rhombohedral Sr₃WO₆ (tristrontium tungstate) (#146) was studied in ML-HSE06 (remark: without LO-TO splitting), where its highest phonon wavenumber at q = 0 (without LO–TO splitting) equals 792 cm⁻¹.
Within ML-r²SCAN, triclinic IrCaTeO₆ (#2) (remark: without LO-TO splitting) is found to have a highest phonon wavenumber at q = 0 (without LO–TO splitting) of 702 cm⁻¹.